ML estimates for materials that may not exist:

ML-r²SCAN run on interface between ScGa3 and AlN(000-1) finished: interfacial energy = 1.45 J m⁻²
ML-r²SCAN+rVV10 run on TiN(001) in contact with B-terminated ScB2(11−21) (aluminium diboride type) (remark: this method failed a lab check) finished: ideal work of separation = 2.36 J m⁻²
ML-HSE run on Sr2InNbO6 (I4/m), (100) surface, from the bulk band edges finished: IP = 7.43 eV
ML-r²SCAN+D3 run on non-crystalline Ge35Te20Se45 (at.%) (remark: a learned potential made the glass) finished: ΔE_f = -0.10 eV atom⁻¹
ML-G0W0 with spin-orbit coupling run on NbCrInBi2O10 (P-4m2, no. 115) finished: predicted band-gap energy = 2.11 eV
ML-r²SCAN run on Fe8Cu3Ga5(113) surface (P4/mmm, no. 123) finished: surface energy γ = 1.69 J m⁻²
ML-HSE run on CsMnZn2Fe4F18 (P21/m) finished: predicted band-gap energy = 1.45 eV
ML-r²SCAN+rVV10 run on amorphous In49Zr37La14 oxynitride with 42% N (remark: a learned potential made the glass) finished: energy of formation = -2.05 eV atom⁻¹